Machine-learning estimates, not calculations

At the surrogate r2SCAN level, Si-site Ta with an adjacent Si vacancy in the -1 charge state in silicon shows a long-range migration barrier of 2.15 eV.
According to ML-estimated HSE06, Sb substituting for C beside La in place of one Si atom in 3C-SiC (remark: shallow levels aren't counted) has a transition level for +1/0 relative to the VBM of 0.8 eV.
At the ML-estimated HSE06 level, a complex of Li replacing a Hf atom and interstitial F in Hf0.5Zr0.5O2 in hafnia's polar orthorhombic form, with Hf and Zr in alternate (001) planes shows a binding energy (positive if they attract) (Li_Hf(-3) + F_i(-1) → Li_Hf–F_i(-4)) of 0.17 eV.
At the surrogate HSE06 level, the nearest-neighbour configuration of the N_i defect and substitutional Ti on the In site in bixbyite In2O3 (remark: shallow levels aren't counted) shows a transition level below conduction band (+2/+1) of 1.01 eV.